Machine-learning estimates, not calculations

With ML-predicted r2SCAN+rVV10, we obtain for perovskite Ti3AlN(110) covered by cubic SrHg(110) a separation work of 2.24 J/m^2.
Calculations on cubic LaMg(110) covered by α-Ta(110) with ML-predicted r2SCAN+rVV10 yield a separation work of 2.61 J/m^2.
With ML-predicted r2SCAN+rVV10, we obtain for Rh(001)/BN(110) (zinc blende structure) (remark: this method failed its lab check) an ideal work of separation (W_sep) of 2.5 J/m^2.
With ML-predicted r2SCAN+rVV10, we obtain for tetragonal CdSiAs2(110) covered by hexagonal Zr5Ge3(10-10) (remark: this method failed a lab check: work of separation) a separation work of 2.43 J/m^2.
Calculations on wurtzite-stannite Cu2CdSiSe4(010) covered by α-W(100) with ML-predicted r2SCAN+rVV10 (remark: this method failed a lab check: work of separation) yield a separation work of 2.49 J/m^2.
Calculations on hexagonal Na3As(0001) covered by cubic AuZn(111) with ML-predicted r2SCAN+rVV10 (remark: this method failed a lab check: work of separation) yield a separation work of 1.47 J/m^2.
With ML-predicted r2SCAN+rVV10, we obtain for rhombohedral CrBr3(0001) covered by simple cubic Po(100) (remark: this method failed a lab check: work of separation) a separation work of 0.37 J/m^2.
With ML-predicted r2SCAN+rVV10, we obtain for tetragonal Zr3GeO8(001) covered by tetragonal VNi3(001) (remark: this method failed a lab check: work of separation) a separation work of 3.17 J/m^2.
Calculations on La(001)/Al-terminated Ti3AlC2(0001) (312 MAX structure) with ML-predicted r2SCAN+rVV10 (remark: this method has passed no lab check, and failed one on pairs that react) yield an ideal work of separation (W_sep) of 2.22 J/m^2.
Calculations on Fm-3m Ni(100) on I41/amd Sn(101) with ML-predicted r2SCAN+rVV10 yield a separation work of 3.18 J/m^2.
Calculations on α-W(110) covered by cubic ZrRu(100) with ML-predicted r2SCAN+rVV10 yield a separation work of 5.4 J/m^2.
Calculations on orthorhombic FeP2(001) covered by hexagonal AlN(11-20) with ML-predicted r2SCAN+rVV10 yield a separation work of 2.46 J/m^2.
Calculations on monoclinic HfZrO4(001) [ferroelectric hafnia (100)] covered by hexagonal Tc(0001) with ML-predicted r2SCAN+rVV10 (remark: this method failed a lab check: work of separation) yield a separation work of 1.9 J/m^2.
Calculations on cubic perovskite SrMnO3(110) covered by cubic Nb3Ge(110) with ML-predicted r2SCAN+rVV10 (remark: this method failed a lab check: work of separation) yield a separation work of 3.59 J/m^2.
Calculations on trigonal Ta2C(01-11) covered by tetragonal Sn(110) with ML-predicted r2SCAN+rVV10 yield a separation work of 2.28 J/m^2.
Calculations on Ima2 Sr2In2O5(100) on P4/nmm BaHfN2(001) with ML-predicted r2SCAN+rVV10 yield a separation work of 1.89 J/m^2.
Calculations on Pnma Co2Si(001) on Fdd2 Ba3P4(010) with ML-predicted r2SCAN+rVV10 (remark: this method failed a lab check: work of separation) yield a separation work of 1.58 J/m^2.
Calculations on orthorhombic perovskite GdGaO3(110) covered by cubic Laves phase YPt2(111) with ML-predicted r2SCAN+rVV10 (remark: this method failed a lab check: work of separation) yield a separation work of 2.77 J/m^2.
With ML-predicted r2SCAN+rVV10, we obtain for cubic SrHg(111) covered by cubic LaMg(110) a separation work of 1.36 J/m^2.
With ML-predicted r2SCAN+rVV10, we obtain for Ru(0001) on MgCO3(10−14) (calcite structure) (remark: this method failed a lab check: a work of adhesion's change between two substrates) an ideal work of separation (W_sep) of 0.7 J/m^2.
With ML-predicted r2SCAN+rVV10, we obtain for I4/mmm Pa(110) on P4/nmm CuMnAs(100) a separation work of 3.05 J/m^2.
Calculations on monoclinic LuNbO4(010) covered by tetragonal SrMoO4(112) with ML-predicted r2SCAN+rVV10 yield a separation work of 1.02 J/m^2.
With ML-predicted r2SCAN+rVV10, we obtain for hexagonal Ta2GaC(0001) covered by cubic TaIr3(111) a separation work of 5.97 J/m^2.
Calculations on orthorhombic InBr(010) covered by hexagonal Ti2GaC(10-10) with ML-predicted r2SCAN+rVV10 (remark: this method failed a lab check: work of separation) yield a separation work of 0.96 J/m^2.
Calculations on orthorhombic IrGe(001) covered by orthorhombic Ir3Si4(100) with ML-predicted r2SCAN+rVV10 yield a separation work of 4.04 J/m^2.
Calculations on Co(0001)/Ta2C(01−11) (anti-CdI2 structure) with ML-predicted r2SCAN+rVV10 (remark: this method has passed no lab check, and failed one on pairs that react) yield an ideal work of separation (W_sep) of 4.11 J/m^2.
Calculations on hexagonal MgB2(10-11) covered by fcc Cu(110) with ML-predicted r2SCAN+rVV10 yield a separation work of 2.59 J/m^2.
Calculations on Fd-3m NdMg2(100) on Pnma TiB(001) with ML-predicted r2SCAN+rVV10 yield a separation work of 3.52 J/m^2.
With ML-predicted r2SCAN+rVV10, we obtain for tetragonal Sr4P2O(001) covered by tetragonal Co2B(110) (remark: this method failed a lab check: work of separation) a separation work of 1.87 J/m^2.
With ML-predicted r2SCAN+rVV10, we obtain for cubic NaBr(100) covered by cubic ZnGa2O4(100) a separation work of 0.78 J/m^2.
Calculations on cubic ZnTe(110) covered by WC-type ZrTe(10-10) with ML-predicted r2SCAN+rVV10 (remark: this method failed a lab check: work of separation) yield a separation work of 0.22 J/m^2.
With ML-predicted r2SCAN+rVV10, we obtain for Cr(110)/YTaO4(−111) (M′-fergusonite structure) (remark: this method failed a lab check: a work of adhesion's change between two substrates) an ideal work of separation (W_sep) of 1.69 J/m^2.